Estimates, from a fitted model

# ML-estimated band gap [eV]; ML-estimated static dielectric constant; ML-estimated formation enthalpy [eV/atom]; ML-estimated α_L [ppm/°C]
CuZn3O4 = 2.4 9.3 -1.52 6.2
Hg$_{2.88}$Ba$_{0.12}$N$_2$O$_8$ = 3.5 10.0 -0.50 25.5
Li4Ag3Bi9Se17 = 0.46 97 -0.47 18.7
La$_2$Te$_{2.9}$O$_{0.1}$ = 1.0 21.5 -1.86 14.7
Si$_{0.084}$Ge$_{0.8465}$As$_{0.0446}$Pb$_{0.025}$ = 0.60 17.8 0.02 7.2
MnAs2S4 = 1.8 12.9 -0.44 14.9
Ga0.8In0.2Sb = 0.54 16.2 -0.19 6.5
Na$_2$CdW$_2$O$_6$ (R$\bar{3}$m) = 1.3 13.8 -1.97 12.4
Li$_2$RuTe$_3$ (P2$_1$/m) = 0.22 19.6 -0.61 21.8
La$_{4.97}$Nd$_{0.03}$Gd$_3$O$_{12}$ = 5.3 22.2 -3.77 10.7
Zr$_{0.5}$Hf$_{0.5}$Tl$_4$O$_4$ = 2.2 27.2 -1.64 16.5
InAs$_5$K$_{16}$N$_2$O$_{14}$ = 3.1 7.7 -1.57 27.3
Mn$_2$PtO$_4$ = 2.1 12.4 -1.54 8.3
In0.8Lu0.2I3 = 2.5 7.1 -0.76 25.8
Mo0.12Ge0.88S2 (P63/mmc) = 2.4 9.3 -0.46 11.6
Ca$_{0.23}$Sr$_{0.77}$VBiO$_5$ (Pbca) = 2.8 16.3 -2.40 10.9